# Learned estimates of DFT results for materials that may not exist

## monoclinic Ge8H4BrN2OTl (P21/c, #14)
ML-HSE06 results
predicted band gap E_g: 1.58 eV

## monoclinic BaCrVO5 (C2/c, #15)
ML-HSE06 results
predicted band gap E_g: 2.57 eV

## CoCd4In7Si4As16 (I-4)
ML-HSE06 results
predicted band gap E_g: 0.21 eV

## CoReN3 (Ama2)
ML-HSE06 results
predicted band gap E_g: 1.17 eV

## tetragonal CoPtSbO6 (P42nm, #102)
ML-HSE06 results
predicted band gap E_g: 2.14 eV

## monoclinic CuTi2SbO6 (C2/c, #15)
ML-HSE06 results
predicted band gap E_g: 2.65 eV

## hexagonal Rb4Ba3V6W5O26 (P-62m, #189)
ML-DD-RSH-CAM with spin-orbit coupling results
predicted band gap E_g: 2.26 eV

## Tl3NaPt2(CN)8·3H2O (C2/c)
ML-HSE06 results
predicted band gap E_g: 3.00 eV

## GeSi2N4 (Fd-3m)
ML-HSE06 results
predicted band gap E_g: 4.61 eV

## Y6Te2S3 (Cmcm)
ML-HSE06 results
predicted band gap E_g: 0.00 eV

## monoclinic Ba2UVS6 (C2/m, #12)
ML-HSE06 results
predicted band gap E_g: 1.21 eV

## orthorhombic Mg8Zn16TeSe16S7 (Fmmm, #69)
ML-GW (G₀W₀@HSE06) results
predicted band gap E_g: 3.24 eV